Task: estimate the ML-r2SCAN+rVV10 with HSE06 band edges result for Cs2GeF6(110) (Fm-3m) on a BiSe2(100) (C2/m) substrate.
Answer: valence band offset (Cs2GeF6 relative to BiSe2) -5.04 eV

Task: estimate the ML-r2SCAN+rVV10 result for amorphous aluminum tantalum germanium zirconium oxide (Al0.61Ta0.19Ge0.12Zr0.08O1.79) (remark: a learned potential made the glass).
Answer: mass density (ρ) 4.81 g/cc

Q: What does ML-r2SCAN+rVV10 give for La3HfGe10Pd6 (#31)?
A: The formation energy is -0.70 eV per atom.

Task: estimate the ML-r2SCAN+rVV10 result for amorphous Ta84Li16 oxide (remark: a learned potential made the glass).
Answer: mass density (ρ) 7.23 g/cc

Q: What does ML-r2SCAN+rVV10 give for BaAgAsS4 (I-4)?
A: The effective mass (holes) is 1.50 mₑ.

Q: What does ML-r²SCAN give for P in Ru at 550 K?
A: The segregation free energy at grain boundaries (ΔF_seg) is -1.42 eV.

Task: estimate the ML-r2SCAN+rVV10 result for P-3m1 Ge2Sb2Te5(0001) on P21/c NdCuS2(001) (remark: this method failed a lab check).
Answer: W_sep 0.37 J m-2

Q: What does ML-r²SCAN give for ZrTeI3 (#14)?
A: The electron effective mass m* is 2.53 mₑ.